A fitted model's guesses for materials that may not exist:

amorphous Ti51Si27Ta22 oxide by an ML model of a learned potential → ρ_mass 4.3 g/cm3
amorphous Ge24Se30Te46 by ML-r2SCAN+rVV10 (remark: a learned potential made the glass) → mass density ρ_m 4.9 g/cm3
Ti5Si3 on CdZnTe2(110) by ML-r2SCAN → interface energy E_int 1.0 J m-2
Nb3Al3C (Fd-3m) by ML-r2SCAN → intraband plasma energy at the r2SCAN level 2.5 eV
tetragonal Y4GeSnTe2 (P4_2/mcm) by ML-r2SCAN+rVV10 → predicted electronic band gap 0.0 eV
tetragonal CrGeMoO6 (P4_2nm) by ML-r2SCAN+U → conduction-band effective mass 3 mₑ
rhombohedral PrInWO6 (R3m) by ML-r2SCAN → enthalpy of formation -2.6 eV/atom
a-La15.7Sc14Pb12.8O57.4 by ML-r2SCAN (remark: a learned potential made the glass) → DC dielectric constant 22
tetragonal Mg2GeS4 (I-42m) by ML-r2SCAN (remark: without LO-TO splitting) → highest-frequency Γ mode without LO–TO splitting 393 cm^-1
orthorhombic BeZn2Se2S (Cmc2_1), Ru substitutional on Se, under the most favorable growth conditions for the defect by ML-r2SCAN+rVV10 with HSE06 band edges (remark: further charges may be stable) → ΔH_f (E_F = E_VBM + E_g/2) 3.0 eV
interface of InAlN (In fraction 0.25) with InAlN (In fraction 0.1875), pseudomorphic on GaN(0001) by ML-HSE06 with spin–orbit coupling (remark: this method failed a lab check) → VBM of In0.25Al0.75N relative to In0.1875Al0.8125N 0.1 eV
interface of β-Al1.5In0.25Ga0.25O3 with β-(Al0.375Ga0.625)2O3, pseudomorphic on β-Al0.75Ga1.25O3(010) by an ML model of a dielectric-dependent hybrid with spin–orbit coupling (remark: this method failed a lab check) → CBM of β-Al0.75Ga1.25O3 relative to β-Al1.5In0.25Ga0.25O3 -0.2 eV
triclinic Ho2GeH (P-1) by ML-r2SCAN (remark: 4f levels left out) → predicted electronic band gap 0.0 eV
monoclinic Ti4Mn5Fe5BPd4 (Pm) by ML-r2SCAN → enthalpy of formation -0.3 eV/atom
Na2PdP2Se7 (P213) by ML-r2SCAN → static dielectric constant 11
monoclinic Ba6Tb2Al4O15 (P2/c) by ML-r2SCAN → G 54 GPa
TaIr3/β-Ga2O3(001) contact by ML-r2SCAN → interface energy E_int 2.2 J m-2
amorphous B50Si32Zn12Ta6 oxide by ML-r2SCAN+rVV10 (remark: a learned potential made the glass) → mass density ρ_m 2.7 g/cm3
rhombohedral Co2PtSn4(0001) surface (R-3m) by ML-r2SCAN → electron work function 4.3 eV
Cs2PrCl5 (Pnma) by ML-r2SCAN and r2SCAN+rVV10 → static dielectric constant 7
barium zirconate (100) [Pm-3m] contacted by tantalum dioxide (100) [P4_2/mnm] by ML-r2SCAN+rVV10 with HSE06 band edges (remark: this method failed a lab check) → electron Schottky barrier 0.7 eV
tetragonal MnAlNbO6 (P4_2nm), at T = 300 K by ML-r2SCAN+U → lattice thermal conductivity without isotope scattering 12 W/m·K
LaGa2 on In2AsP(110) by ML-r2SCAN → interface energy E_int -0.1 J m-2
orthorhombic Sb3O2 (Aem2) by ML-r2SCAN → enthalpy of formation -0.8 eV/atom
cubic KTa2O4 (Fd-3m) by ML-r2SCAN+rVV10 → enthalpy of formation -2.6 eV/atom
rhombohedral Hg3Al2Se6 (R3) by ML-HSE06 → predicted electronic band gap 1.5 eV
Y3Zr on an a-Al2O3 substrate, with 7 O/nm² at the interface by ML-r2SCAN (remark: a learned potential made the glass; this method failed a lab check) → eWF 3.1 eV
copper zinc silicon sulfide (010) [Pmn2_1]/lead titanate (100) [P4mm] by ML-r2SCAN+rVV10 with HSE06 band edges → VBM of Cu2ZnSiS4 relative to PbTiO3 0.5 eV
KNaGdVO5 (P4/nmm), neutral K vacancy, K-rich by ML-r2SCAN → E_form 3.9 eV
hexagonal Tc3Ni(0001) surface (P6_3/mmc) by ML-r2SCAN → surface energy σ 2.7 J m-2
amorphous Hf72Co16B12 oxynitride with 16% N by ML-r2SCAN with HSE06's shift (remark: a learned potential made the glass; this method failed a lab check) → predicted band gap energy by the Tauc method 3.9 eV
triclinic KCaB5O6(OH)6·5H2O (P-1) by ML-r2SCAN+rVV10 → conduction-band effective mass 0.6 mₑ